Task: estimate the ML-r2SCAN result for the P_In–In_P double antisite in InPSSi in P1 (charge: 0).
Answer: energy cost of swapping two nearby atoms 2.2 eV

Task: estimate the ML-r2SCAN result for the As_K–K_As double antisite in AsKS in Pnma (charge: 0).
Answer: energy cost of swapping two nearby atoms 2.4 eV

Q: What does ML-r2SCAN give for the Ba_Cr–Cr_Ba double antisite in BaCr₂S₅Sn in C2/m (charge: 0)?
A: The energy cost of swapping two nearby atoms is 3.3 eV.

Q: What does ML-r2SCAN give for the Cu_Mg–Mg_Cu double antisite in stannite Cu₂MgSe₄Sn (charge: 0)?
A: The energy cost of swapping two nearby atoms is 0.2 eV.